Task: estimate the ML-PBEsol result for an Y3AlFe2GeB6(10-12) slab in P6_3/mmc, no. 194.
Answer: workfunction 3.63 eV

Q: What does ML-r²SCAN give for Ti3Fe2Be in P4/mmm, no. 123?
A: The ΔH_f is -0.20 eV/atom.